Surrogate-model predictions

We ran estimated DFT (r2SCAN) on silicon-vacancy-assisted migration of silicon-site copper in 4H-SiC (charge state +2) and found that its migration barrier is 4.25 eV.
When Ag migration by the vacancy mechanism in NiSi in Pnma (orthorhombic, on Ni's site, paired with a vacancy of Ni) is calculated with ML-DFT (r2SCAN), the migration barrier is 2.46 eV.
We ran estimated DFT (r2SCAN) on magnesium hopping between interstitial positions in tetragonal SnO (charge state +2) and found that its migration barrier is 0.65 eV.
We ran ML-estimated hybrid DFT (HSE06) on Hf migration by the interstitial mechanism in ZrO2 in P42/nmc (tetragonal, charge +2) and found that its migration barrier is 2.44 eV.
We ran surrogate hybrid DFT (HSE06) on arsenic hopping between interstitial positions in rhombohedral LiTaO$_3$ (charge state +1) and found that its migration barrier is 0.99 eV.
When titanium hopping between interstitial positions in diamond-cubic C (charge state +2) is calculated with surrogate hybrid DFT (HSE06), the migration barrier is 2.37 eV.
When N migration by the vacancy mechanism in AlAs in F-43m (zinc-blende, on As's site, paired with a vacancy of As, charge +1) is calculated with ML-predicted DFT (r2SCAN), the migration barrier is 2.68 eV.
When Ba migration by the vacancy mechanism in BeO in P63mc (wurtzite, on Be's site, paired with a vacancy of Be, charge -2) is calculated with estimated DFT (r2SCAN), the migration barrier is 2.68 eV.
When arsenic hopping between interstitial positions in zinc blende ZnSe (charge state +3) is calculated with surrogate DFT (r2SCAN), the migration barrier is 1.04 eV.
We ran surrogate DFT (r2SCAN) on silicon hopping between interstitial positions in zinc blende GaAs (charge state -2) and found that its migration barrier is 0.89 eV.
When Mn migration by the vacancy mechanism in Si in Fd-3m (diamond-cubic, on Si's site, paired with a vacancy of Si, charge -2) is calculated with surrogate DFT (r2SCAN), the migration barrier is 1.49 eV.
We ran ML-estimated hybrid DFT (HSE06) on bismuth hopping between interstitial positions in bixbyite Y$_2$O$_3$ (charge state -1) and found that its migration barrier is 1.19 eV.
When indium hopping between interstitial positions in polar orthorhombic HfO$_2$ (charge state +3) is calculated with estimated hybrid DFT (HSE06), the migration barrier is 2.19 eV.
We ran ML-predicted hybrid DFT (HSE06) on Ni migration by the interstitial mechanism in Al2O3 in C2/m (θ-phase, charge +1) and found that its migration barrier is 0.13 eV.
When scandium-vacancy-assisted migration of scandium-site tungsten in bixbyite Sc$_2$O$_3$ (charge state 0) is calculated with ML-predicted hybrid DFT (HSE06), the migration barrier is 3.3 eV.
We ran surrogate hybrid DFT (HSE06) on phosphorus-vacancy-assisted migration of phosphorus-site chlorine in zinc blende InP (charge state +1) and found that its migration barrier is 2.27 eV.
When silicon-vacancy-assisted migration of silicon-site lanthanum in C54 TiSi$_2$ is calculated with ML-predicted DFT (r2SCAN), the migration barrier is 2.1 eV.
We ran surrogate DFT (r2SCAN) on ruthenium hopping between interstitial positions in zinc blende BN (charge state +2) and found that its migration barrier is 2.96 eV.
We ran estimated DFT (r2SCAN) on arsenic hopping between interstitial positions in bulk 2H-WS$_2$ (charge state +1) and found that its migration barrier is 0.95 eV.
When fluorine hopping between interstitial positions in α-quartz SiO$_2$ (charge state +1) is calculated with ML-predicted DFT (r2SCAN), the migration barrier is 1.08 eV.
We ran ML-estimated DFT (r2SCAN) on Sn migration by the interstitial mechanism in TiO2 in P42/mnm (rutile, charge 0) and found that its migration barrier is 1.06 eV.
When nitrogen hopping between interstitial positions in rhombohedral YOF (charge state +3) is calculated with ML-estimated DFT (r2SCAN), the migration barrier is 1.3 eV.
We ran surrogate DFT (r2SCAN) on Sn migration by the interstitial mechanism in Si2N2O in Cmc21 (orthorhombic, charge +2) and found that its migration barrier is 0.9 eV.
When helium hopping between interstitial positions in rock salt MgO (charge state +2) is calculated with estimated hybrid DFT (HSE06), the migration barrier is 1.2 eV.
When As migration by the interstitial mechanism in Si3N4 in P63/m (β-phase, charge +3) is calculated with ML-DFT (r2SCAN), the migration barrier is 0.26 eV.
We ran estimated DFT (r2SCAN) on rhenium hopping between interstitial positions in wurtzite GaN (charge state +3) and found that its migration barrier is 1.45 eV.
We ran surrogate DFT (r2SCAN) on arsenic hopping between interstitial positions in zircon-type ZrSiO$_4$ (charge state +1) and found that its migration barrier is 0.64 eV.
When sulfur hopping between interstitial positions in rhombohedral LaAlO$_3$ (charge state +2) is calculated with estimated DFT (r2SCAN), the migration barrier is 1.51 eV.
When H migration by the interstitial mechanism in In2O3 in Ia-3 (bixbyite, charge +1) is calculated with ML-DFT (r2SCAN), the migration barrier is 0.98 eV.
When gallium-vacancy-assisted migration of gallium-site zirconium in zinc blende GaP (charge state -2) is calculated with ML-predicted DFT (r2SCAN), the migration barrier is 2.14 eV.
We ran ML-hybrid DFT (HSE06) on Nb migration by the vacancy mechanism in ZnO in P63mc (wurtzite, on Zn's site, paired with a vacancy of Zn, charge -2) and found that its migration barrier is 1.42 eV.
We ran ML-estimated DFT (r2SCAN) on Br migration by the interstitial mechanism in ZnS in F-43m (zinc-blende, charge -1) and found that its migration barrier is 0.63 eV.